amorphous Fe84H16 at 1.831 g/cm³ by ML-r²SCAN+rVV10 (remark: a learned potential made the glass) → Young's modulus 135 GPa